# Machine-learning estimates for known or invented materials

When La₂O₂Se(001) (I4/mmm, #139) is calculated with ML-r2SCAN, the ionization potential (IP) is 6.27 eV.
We ran ML-r²SCAN with HSE06's shift on amorphous Zr₀.₆₃Ba₀.₂₉Sc₀.₀₈O₁.₆₇ (remark: a learned potential made the glass; this method failed a lab check) and found that its estimated optical band gap (Tauc) is 5.24 eV.
We ran ML-r2SCAN on Hf2Sc6Nb5V15 (C2) and found that its shear modulus is 29.4 GPa.
We ran ML-r²SCAN+U on SrVF₄·2H₂O(111̄) (C2/c, #15) and found that its surface formation energy is 0.43 J m-2.
When Nb₂CrMn₃(101̄1) (R3̄m, #166) is calculated with ML-r2SCAN, the surface formation energy is 2.58 J m-2.
When FeCo₄Ni₇ (P4/mmm, #123) is calculated with ML-r2SCAN, the formation enthalpy is -0.04 eV/atom.
When GaSe(0001) (P6̄m2) covered by CdTe(100) (F4̄3m) is calculated with ML-r²SCAN+rVV10 (remark: this method failed a lab check), the interfacial work of separation is 0.21 J m-2.
When 1L-BiOCl in contact with Ta₂Se is calculated with ML-r²SCAN+rVV10, the unrelaxed interfacial cleavage energy is 0.26 J m-2.
We ran ML-r2SCAN on Ca10V6O25 (P-3) and found that its bulk modulus is 76 GPa.
When CaTaSe₃ (P6₃/mmc, #194) is calculated with ML-r2SCAN, the formation enthalpy is -1.30 eV/atom.
We ran ML-r2SCAN on crystalline HfTaN₂ deposited on a-HfSiO₄, interfacial oxygen 2 nm⁻² (remark: a learned potential made the glass) and found that its work of separation with slabs frozen at the interface geometry is 1.63 J m-2.
We ran ML-r2SCAN on an isolated Ni impurity in Zr (P6₃/mmc, #194) and found that its enthalpy of solution from the pure element is 0.60 eV.
When Fm-3m Li2S(111) on Pnma SrZnO2(001), fit 3 is calculated with ML-r²SCAN+rVV10 with HSE06 band edges, the valence band step from SrZnO₂ to Li₂S is 0.68 eV.
When a neutral Si vacancy in W2GeSi3 (Pmmn) (Si-rich) is calculated with ML-r2SCAN, the formation enthalpy is 1.87 eV.
We ran ML-HSE06 with spin–orbit coupling on the Si₀.₇₅Ge₀.₁₅₆₂₅Sn₀.₀₉₃₇₅/SiGe (Ge content 3.125%) heterojunction on a (001) Si substrate (remark: this method failed a lab check) and found that its conduction band step from Si₀.₇₅Ge₀.₁₅₆₂₅Sn₀.₀₉₃₇₅ to Si₀.₉₆₈₇₅Ge₀.₀₃₁₂₅ is -0.01 eV.
We ran ML-r2SCAN on CsF(100) (Fm3̄m, #225) and found that its ionization potential (IP) is 5.71 eV.
We ran ML-r²SCAN with HSE06 band edges on a CuGa₂ contact on Si(100), with La segregation (remark: this method failed a lab check) and found that its n-type Schottky barrier height is 0.33 eV.
We ran ML-r2SCAN on CoSc₆Se₅(001) (C2/m, #12) and found that its surface formation energy is 0.87 J m-2.
We ran ML-r²SCAN+U on Rh2HfNbO8 (Cmmm) and found that its shear modulus is 89 GPa.
We ran ML-r2SCAN on SrHfS₃ (Pm, #6) and found that its formation enthalpy is -2.09 eV/atom.
When Sc₃VPt (P2₁/m, #11) is calculated with ML-r2SCAN, the estimated band-gap energy is 0.00 eV.
When a Ti-on-Zr substitution in Zr₃O₃N₂ (Cm, #8) is calculated with ML-HSE06 (remark: further charges may be stable), the E(0/1-) - E_VBM is 3.25 eV.
We ran ML-r²SCAN with HSE06 band edges on a Rh₂Sn contact on GaN(0001̄) (remark: this method failed a lab check) and found that its n-type Schottky barrier height is 1.87 eV.
We ran ML-r2SCAN on Mg₁₀Zn₅Sn₂Pd₂Pt (Cmmm, #65) and found that its bare plasma frequency ω_pl is 5.61 eV.
We ran ML-HSE06 on C₈H₁₁N₃O₆Se (P1̄, #2) and found that its estimated band-gap energy is 3.88 eV.
We ran ML-r²SCAN+rVV10 on amorphous Ge₀.₂₆As₀.₄Te₀.₁₆S₀.₁₈ (remark: a learned potential made the glass) and found that its Young's modulus is 28.7 GPa.
When amorphous Al₀.₉Si₀.₀₆Bi₀.₀₄O₁.₅₃ is calculated with ML-r2SCAN (remark: a learned potential made the glass), the dielectric constant κ (static) is 8.8.
When 1L-TiS₃ in contact with Zn(101̄0) is calculated with ML-r²SCAN+rVV10 with HSE06 band edges (remark: this method failed a lab check), the n-type Schottky barrier height is 0.21 eV.
We ran ML-HSE06 on SnOS (P2₁3, #198) and found that its high-frequency relative permittivity is 5.90.
We ran ML-r²SCAN+rVV10 on bilayer KC2H3O3 (remark: this method failed a lab check) and found that its work of adhesion is 0.223 J m-2.
We ran ML-r²SCAN+rVV10 on Ba₃V₂O₈(0001) (R3̄m) covered by Cu₂SnTe₃(101) (Imm2) (remark: this method failed a lab check) and found that its interfacial work of separation is 0.40 J m-2.
When CuAlO₂(011̄2) (R3̄m) contacted by Mo₃Ga(110) (Pm3̄n) is calculated with ML-r²SCAN+rVV10 with HSE06 band edges (remark: this method failed a lab check), the n-type Schottky barrier height is 1.42 eV.